Surrogate-model predictions

According to ML-HSE06 hybrid DFT, Hf on Sn's site next to Nb on Sn's site in rutile SnO2 (P42/mnm) has a pair binding energy (positive if bound) for p-type limit, EF = Ev of 0.03 eV.

At the ML-predicted HSE06 hybrid DFT level, a defect pair of Te at the N position and La at the Ga position (Te_N–La_Ga) in GaN (gallium(III) nitride) shows a pair binding energy (positive if bound) for (La_Ga-Te_N)^3+ formed from La_Ga^+ + Te_N^2+ of 0.41 eV.

At the ML-predicted HSE06 hybrid DFT level, O on N's site next to Ta on B's site in BN (F-43m) shows a pair binding energy (positive if bound) for (O_N-Ta_B)^3+ formed from O_N^+ + Ta_B^2+ of -1.54 eV.

According to ML-HSE06 hybrid DFT, a defect pair of a native O interstitial and C at the O position (O_i–C_O) in alpha-quartz silicon dioxide has a pair binding energy (positive if bound) for (C_O-O_i)^2+ formed from C_O^2+ + O_i^0 of 5.16 eV.

At the surrogate HSE06 hybrid DFT level, Re on Al's site next to Sc on Al's site in α-Al2O3 (R-3c) shows a pair binding energy (positive if bound) for p-type limit, EF = Ev of -0.2 eV.

According to ML-estimated HSE06 hybrid DFT, As on Ge's site next to Zr on Ge's site in rutile GeO2 (P42/mnm) has a pair binding energy (positive if bound) for (As_Ge-Zr_Ge)^+ formed from As_Ge^+ + Zr_Ge^0 of 0.12 eV.

According to estimated HSE06 hybrid DFT, a defect pair of Pd at a substitutional site and Bi at a substitutional site (Pd_Ge–Bi_Ge) in Ge (germanium) has a pair binding energy (positive if bound) for neutral defects of 0.86 eV.

According to estimated HSE06 hybrid DFT, a defect pair of Si at the Y position and Se at the O position (Si_Y–Se_O) in bixbyite yttria has a pair binding energy (positive if bound) for (Se_O-Si_Y)^2- formed from Se_O^0 + Si_Y^2- of 1.35 eV.

At the ML-predicted HSE06 hybrid DFT level, a defect pair of a F interstitial and Se at a substitutional site (F_i–Se_Si) in Si (silicon) shows a pair binding energy (positive if bound) for p-type limit, EF = Ev of 0.05 eV.

At the ML-predicted HSE06 hybrid DFT level, interstitial Ga next to interstitial H in InGaZnO4 (P2/m) (an ordered alloy) shows a pair binding energy (positive if bound) for (Ga_i-H_i)^2+ formed from Ga_i^+ + H_i^+ of -0.03 eV.

At the ML-HSE06 hybrid DFT level, Zr on Ti's site next to interstitial N in anatase TiO2 (I41/amd) shows a pair binding energy (positive if bound) for (Zr_Ti-N_i)^2+ formed from Zr_Ti^0 + N_i^2+ of 0.02 eV.

At the ML-HSE06 hybrid DFT level, a defect pair of a K interstitial and Te at the Sb position (K_i–Te_Sb) in GaSb (gallium antimonide) shows a pair binding energy (positive if bound) for EF = Ev + Eg/2 of -0.22 eV.

According to ML-HSE06 hybrid DFT, a defect pair of F at the Si position and As at the Si position (F_Si–As_Si) in zinc blende Si0.5Ge0.5 (an ordered alloy) has a pair binding energy (positive if bound) for neutral defects of 1.08 eV.

At the surrogate HSE06 hybrid DFT level, Ga on Cd's site next to I on Te's site in zinc-blende CdTe (F-43m) shows a pair binding energy (positive if bound) for (Ga_Cd-I_Te)^2+ formed from Ga_Cd^+ + I_Te^+ of -0.35 eV.

According to ML-predicted HSE06 hybrid DFT, a defect pair of Cd at the Si position and Be at the Si position (Cd_Si–Be_Si) in β-silicon nitride has a pair binding energy (positive if bound) for (Be_Si-Cd_Si)^+ formed from Be_Si^0 + Cd_Si^+ of 1.26 eV.

According to ML-estimated HSE06 hybrid DFT, a vacancy of Hf next to interstitial Cu in monoclinic HfO2 (P21/c) has a pair binding energy (positive if bound) for (Va_Hf-Cu_i)^- formed from Va_Hf^3- + Cu_i^2+ of 4.41 eV.

According to estimated HSE06 hybrid DFT, a defect pair of P at the Se position and Be at the Zn position (P_Se–Be_Zn) in ZnSe (zinc(II) selenide) has a pair binding energy (positive if bound) for neutral defects of 0.21 eV.

At the estimated HSE06 hybrid DFT level, Ge on In's site next to S on O's site in bixbyite In2O3 (Ia-3) shows a pair binding energy (positive if bound) for neutral defects of 0.36 eV.

According to surrogate HSE06 hybrid DFT, a defect pair of Ta at the Hf position and As at the Hf position (Ta_Hf–As_Hf) in zircon-type hafnium orthosilicate has a pair binding energy (positive if bound) for EF = Ev + Eg/2 of 0.48 eV.

At the ML-estimated HSE06 hybrid DFT level, N on O's site next to interstitial O in beta-Ga2O3 (C2/m) shows a pair binding energy (positive if bound) for (N_O-O_i)^2+ formed from N_O^+ + O_i^+ of 1.64 eV.

At the ML-estimated HSE06 hybrid DFT level, I on O's site next to Se on O's site in MgO (Fm-3m) shows a pair binding energy (positive if bound) for EF = Ev + Eg/2 of 0.28 eV.

According to ML-HSE06 hybrid DFT, a defect pair of Ga at the Zr position and B at the Zr position (Ga_Zr–B_Zr) in monoclinic zirconium dioxide has a pair binding energy (positive if bound) for neutral defects of 1.34 eV.

According to estimated HSE06 hybrid DFT, a defect pair of C at the As position and Al at the B position (C_As–Al_B) in cubic boron arsenide (No. 216) has a pair binding energy (positive if bound) for neutral defects of 0.59 eV.

According to ML-predicted HSE06 hybrid DFT, Be on Al's site next to P on As's site in zinc-blende AlAs (F-43m) has a pair binding energy (positive if bound) for p-type limit, EF = Ev of 0.05 eV.

According to ML-HSE06 hybrid DFT, a defect pair of S at the O position and P at the O position (S_O–P_O) in ZnO (zinc(II) oxide) has a pair binding energy (positive if bound) for p-type limit, EF = Ev of 0.7 eV.

According to ML-predicted HSE06 hybrid DFT, a defect pair of a native C interstitial and Pt at the C position (C_i–Pt_C) in 4H-silicon carbide has a pair binding energy (positive if bound) for neutral defects of 2.58 eV.

According to surrogate HSE06 hybrid DFT, a defect pair of a Co interstitial and Ta at the Ca position (Co_i–Ta_Ca) in fluorite calcium fluoride has a pair binding energy (positive if bound) for EF = Ev + Eg/2 of -0.09 eV.

At the ML-HSE06 hybrid DFT level, a defect pair of a vanadium interstitial and I at the As position in GaAs (gallium(III) arsenide) shows a pair binding energy (positive if bound) for n-type limit, EF = Ec of 0.6 eV.

According to ML-estimated HSE06 hybrid DFT, Cu on In's site next to a vacancy of In in zinc-blende InP (F-43m) has a pair binding energy (positive if bound) for (Cu_In-Va_In)^+ formed from Cu_In^0 + Va_In^0 + h⁺ of 1.18 eV.

At the ML-predicted HSE06 hybrid DFT level, a defect pair of a native O interstitial and Ga at the Hf position (O_i–Ga_Hf) in ordered Hf0.5Zr0.5O2 (No. 7) (an ordered alloy) shows a pair binding energy (positive if bound) for neutral defects of 0.85 eV.

According to ML-estimated HSE06 hybrid DFT, a defect pair of a Ni interstitial and F at the N position (Ni_i–F_N) in sinoite (disilicon dinitride oxide) has a pair binding energy (positive if bound) for neutral defects of 1.04 eV.

At the ML-predicted HSE06 hybrid DFT level, a defect pair of a vacant La site and In at the Al position (Va_La–In_Al) in rhombohedral LAO (No. 167) shows a pair binding energy (positive if bound) for (In_Al-Va_La)^2+ formed from In_Al^+ + Va_La^+ of 0.64 eV.